Note: every value here is a machine-learned estimate of the named method's result; none was calculated or measured. Some random noise has been added.

The estimated r2SCAN bulk-to-interface segregation energy for a substitutional As atom in the interfacial region of Zn (hcp)/Si(110) (remark: an idealized interface) is -1.4 eV.
If you need the interfacial segregation energy for an interstitial Na atom at the plane of contact between ZrSi₂ (C49) and Ge(111) (remark: an idealized interface), estimated r2SCAN gives -1.4 eV.
For the Pd_i defect at the interface of Nb on Ge(111) (remark: an idealized interface), the estimated r2SCAN dopant segregation energy is -2.35 eV.
Result for the Nb interstitial at the interface of VSi₂ (CrSi2 type) on Si(110) (remark: an idealized interface), estimated r2SCAN level, interfacial dopant segregation energy: about -2.9 eV.
The estimated r2SCAN result for the segregation energy (minimum dopant energy over interface sites minus its energy within the semiconductor) of the Ni₅Ga₃/Si(111) heterointerface hosting interstitial Mo (remark: an idealized interface) is -1.9 eV.
For a single vanadium interstitial at the Sb/Si(001) interface (remark: an idealized interface), estimated r2SCAN gives the interfacial dopant segregation energy as -0.3 eV.
With the estimated r2SCAN functional, the interfacial segregation energy (energy at the preferred interface site, taking the semiconductor interior as zero) for one Se atom in place of a host Ge atom at the CaSi/Ge(110) interface (remark: an idealized interface) works out to about -2.35 eV.
With estimated r2SCAN, the segregation energy (best interface site versus semiconductor bulk, negative values favour pile-up) for an interface between Sc₃Si₅ and SiGe(110) containing an extra Hf atom between lattice sites (remark: an idealized interface) is -2.94 eV.
Within the estimated r2SCAN approximation, the segregation energy (minimum dopant energy over interface sites minus its energy within the semiconductor) for F at an interstitial site sitting between the IrO₂ film and the Si(110) surface (remark: an idealized interface) takes the value -2.0 eV.
Question: For N substituting for Si at the buried interface of Pt-covered Si(110) (remark: an idealized interface), what is the bulk-to-interface segregation energy in estimated r2SCAN? Answer: about -2.2 eV.
Applied to the Al_i defect at the interface of Ge(001) with an overlayer of amorphous HfO₂ (remark: an idealized interface; a learned potential made the glass), estimated r2SCAN gives the bulk-to-interface transfer energy (dopant energy at the best interface site minus that in the semiconductor) as -6.2 eV.
Property: interfacial dopant segregation energy; system: BaGe₆ on Si(001) with As at a site normally held by Si at the interface (remark: an idealized interface); estimated r2SCAN value: about -1.3 eV.
